BaPd5Sb(01-15) [#148] was studied in ML-DFT (r2SCAN), where its surface energy equals 0.9 J/m². F6KP [#225] was studied in ML-DFT (r2SCAN), where its formation energy equals -3.0 eV per atom. Ga6O36SbScY16(11-1) [#8] was studied in ML-DFT (r2SCAN), where its surface energy equals 1.2 J/m². NiSb2 deposited on Si(110) was studied in ML-r²SCAN with HSE06 band edges (remark: this method failed a lab check), where its electron barrier equals 0.6 eV. largely disordered Sc3Ni on amorphous Al2O3 was studied in ML-DFT (r2SCAN) (remark: a learned potential made the glass; this method failed a lab check), where its effective work function equals 3.3 eV. Within ML-r²SCAN+rVV10 with HSE06 band edges, the TiAl3(101)/BaZnO2(10-10) interface (remark: this method failed a lab check) is found to have an electron barrier of 0.7 eV. P4/mmm TiAl(101) on P4/nmm BaHI(001) was studied in ML-r²SCAN+rVV10 (remark: this method failed a lab check), where its work of separation equals 0.5 J/m². Within ML-DFT (r2SCAN), AlS [#44] is found to have a shear modulus of 18 GPa.